# Values estimated by a neural network for known or invented materials (not simulated directly)

Compound & Symmetry & System & Functional & Remark & Result \\
\hline
CeFI2 & #194 & F vacancy defect & an ML model of the study of a defect (r2SCAN+rVV10, against HSE06's band edges) & further charges may be stable & mid-gap defect formation energy in the most favourable chemical-potential limit 0.5 eV \\
BaYScO$_4$ & Pnma & antisite O on the Sc sublattice, in the growth that favours it most & ML-r2SCAN with HSE06 band edges & further charges may be stable & ΔH$_f$ (E$_F$ = E$_{VBM}$ + E$_g$/2) 2.8 eV \\
Mn2GeTe2F2 & P-4m2 & Ge vacancy, in the growth that favours it most & ML-r2SCAN with HSE06 band edges & further charges may be stable & ΔH$_f$ (E$_F$ = E$_{VBM}$ + E$_g$/2) -0.1 eV \\
AgCu2PSe4 & I-42m & F on Se's site, in the growth that favours it most & ML-r2SCAN with HSE06 band edges & further charges may be stable & ΔH$_f$ (E$_F$ = E$_{VBM}$ + E$_g$/2) 1.4 eV \\
AsS$_2$ & P2$_1$ & substitutional Cl impurity at the S site, in the growth that favours it most & ML-r2SCAN+rVV10 with HSE06 band edges & further charges may be stable & ΔH$_f$ (E$_F$ = E$_{VBM}$ + E$_g$/2) 1.0 eV \\
PbSnTe$_2$ & R$\bar{3}$m & Cu interstitial defect & an ML model of the study of a defect (r2SCAN+rVV10, against HSE06's band edges) & further charges may be stable & mid-gap defect formation energy in the most favourable chemical-potential limit 1.0 eV \\
LaBiCu$_2$O$_2$Se$_2$ & P4mm & substitutional Sc impurity at the Cu site, in the growth that favours it most & ML-r2SCAN with HSE06 band edges & further charges may be stable & ΔH$_f$ (E$_F$ = E$_{VBM}$ + E$_g$/2) 3.2 eV \\
chalcopyrite ZnSnSb$_2$ & - & Zn vacancy, in the growth that favours it most & ML-r2SCAN with HSE06 band edges & further charges may be stable & ΔH$_f$ (E$_F$ = E$_{VBM}$ + E$_g$/2) 0.9 eV \\
Sr$_2$GeO$_4$ & Fddd & Sr self-interstitial, in the growth that favours it most & ML-r2SCAN with HSE06 band edges & further charges may be stable & ΔH$_f$ (E$_F$ = E$_{VBM}$ + E$_g$/2) 1.9 eV \\
Mg$_2$BeO$_3$ & Cmc2$_1$ & Mg vacancy, in the growth that favours it most & ML-r2SCAN with HSE06 band edges & further charges may be stable & ΔH$_f$ (E$_F$ = E$_{VBM}$ + E$_g$/2) 1.3 eV \\
PtS & P4$_2$/m & S vacancy, in the growth that favours it most & ML-r2SCAN with HSE06 band edges & further charges may be stable & ΔH$_f$ (E$_F$ = E$_{VBM}$ + E$_g$/2) 2.6 eV \\
TlCuTeS$_3$ & P2$_1$3 & substitutional Eu impurity at the Tl site, in the growth that favours it most & ML-r2SCAN+rVV10 with HSE06 band edges & further charges may be stable & ΔH$_f$ (E$_F$ = E$_{VBM}$ + E$_g$/2) 0.7 eV \\
SiZr$_3$O$_8$ & P1 & Zr self-interstitial, in the growth that favours it most & ML-r2SCAN with HSE06 band edges & further charges may be stable & ΔH$_f$ (E$_F$ = E$_{VBM}$ + E$_g$/2) 1.5 eV \\
As$_2$Se$_3$ & C2/m & substitutional Cl impurity at the Se site, in the growth that favours it most & ML-r2SCAN+rVV10 with HSE06 band edges & further charges may be stable & ΔH$_f$ (E$_F$ = E$_{VBM}$ + E$_g$/2) 0.6 eV \\
K$_3$La$_6$Nd$_{10}$Ag$_5$Se$_{28}$ & Cmcm & Ag vacancy & an ML model of the study of a defect (r2SCAN+rVV10, against HSE06's band edges) & further charges may be stable & mid-gap defect formation energy in the most favourable chemical-potential limit 0.3 eV \\
Sn$_8$Te$_7$S & P$\bar{1}$ & substitutional Co impurity at the Sn site, in the growth that favours it most & ML-r2SCAN+rVV10 with HSE06 band edges & further charges may be stable & ΔH$_f$ (E$_F$ = E$_{VBM}$ + E$_g$/2) 1.4 eV \\
MgZnSeS & R3m & Al on Zn's site, in the growth that favours it most & ML-r2SCAN with HSE06 band edges & further charges may be stable & ΔH$_f$ (E$_F$ = E$_{VBM}$ + E$_g$/2) -0.4 eV \\
AgGeSbO$_5$ & C2/c & substitutional Te impurity at the Sb site, in the growth that favours it most & ML-r2SCAN with HSE06 band edges & further charges may be stable & ΔH$_f$ (E$_F$ = E$_{VBM}$ + E$_g$/2) 0.5 eV \\
U$_2$Ga$_2$AsN$_5$ & Pmn2$_1$ & N self-interstitial, in the growth that favours it most & ML-r2SCAN with HSE06 band edges & further charges may be stable & ΔH$_f$ (E$_F$ = E$_{VBM}$ + E$_g$/2) 2.8 eV \\
BaRa$_2$F$_6$ & I4/mmm & substitutional K impurity at the Ra site, in the growth that favours it most & ML-r2SCAN with HSE06 band edges & further charges may be stable & ΔH$_f$ (E$_F$ = E$_{VBM}$ + E$_g$/2) -1.4 eV \\
CaGa$_2$S$_4$ & Fddd & substitutional Si impurity at the Ga site, in the growth that favours it most & ML-r2SCAN with HSE06 band edges & further charges may be stable & ΔH$_f$ (E$_F$ = E$_{VBM}$ + E$_g$/2) 0.3 eV \\
Mg$_2$ZnS$_3$ & Cc & Zn vacancy, in the growth that favours it most & ML-r2SCAN+rVV10 with HSE06 band edges & further charges may be stable & ΔH$_f$ (E$_F$ = E$_{VBM}$ + E$_g$/2) 1.9 eV \\
Ba3SnP3 & P21/c & S on P's site, in the growth that favours it most & ML-r2SCAN+rVV10 with HSE06 band edges & further charges may be stable & ΔH$_f$ (E$_F$ = E$_{VBM}$ + E$_g$/2) 1.1 eV \\
CsTmO$_2$ & R$\bar{3}$m & substitutional Mg impurity at the Tm site, in the growth that favours it most & ML-r2SCAN+rVV10 with HSE06 band edges & further charges may be stable & ΔH$_f$ (E$_F$ = E$_{VBM}$ + E$_g$/2) 0.6 eV \\